Al0.1875Ga0.8125As/In0.75Ga0.25As0.1875P0.8125 on GaAs(001) by ML-HSE06 with spin–orbit coupling -> estimated energy gap of In0.75Ga0.25As0.1875P0.8125 1.38 eV
interface of InAlP (In content 56.25%) with AlGaAs (Al content 37.5%), pseudomorphic on GaAs(001) by ML-HSE06 with spin–orbit coupling -> estimated energy gap of Al0.375Ga0.625As 1.82 eV
MgS0.75Te0.25/In0.6875Al0.125Ga0.1875P on GaAs(001) by ML-HSE06 with spin–orbit coupling -> estimated energy gap of In0.6875Al0.125Ga0.1875P 1.91 eV
interface of HgCdTe (Hg content 37.5%) with InAlSb (In content 93.75%), pseudomorphic on CdTe(001) by ML-HSE06 with spin–orbit coupling -> estimated energy gap of In0.9375Al0.0625Sb 0.161 eV
interface of GaSb with In0.125Al0.375Ga0.5Sb, pseudomorphic on InP(001) by ML-HSE06 with spin–orbit coupling -> estimated energy gap of In0.125Al0.375Ga0.5Sb 0.82 eV
In0.125Al0.875As/AlAs on InP(001) by ML-HSE06 with spin–orbit coupling -> estimated energy gap of AlAs 1.65 eV
interface of In0.625Al0.375As0.6875P0.3125 with MgSSe (Se content 68.75%), pseudomorphic on InP(001) by ML-HSE06 with spin–orbit coupling -> estimated energy gap of MgS0.3125Se0.6875 3.66 eV
interface of In0.75Ga0.25As0.5625P0.4375 with In0.125Ga0.875As0.8125P0.1875, pseudomorphic on GaAs(001) by ML-HSE06 with spin–orbit coupling -> estimated energy gap of In0.125Ga0.875As0.8125P0.1875 1.30 eV
interface of AlGaN (Al content 31.25%) with CdZnO (Cd content 18.75%), pseudomorphic on GaN(10−10) by ML-HSE06 with spin–orbit coupling -> estimated energy gap of Cd0.1875Zn0.8125O 2.05 eV
interface of GaAs with InAlAs (In content 68.75%), pseudomorphic on GaAs(001) by ML-HSE06 with spin–orbit coupling -> estimated energy gap of In0.6875Al0.3125As 1.08 eV
interface of AlGaP (Al content 75%) with CdSe, pseudomorphic on AlAs0.6875Sb0.3125(001) by ML-HSE06 with spin–orbit coupling -> estimated energy gap of CdSe 1.31 eV
In0.5625Al0.25Ga0.1875As/InP on InP(110) by ML-HSE06 with spin–orbit coupling -> estimated energy gap of InP 1.39 eV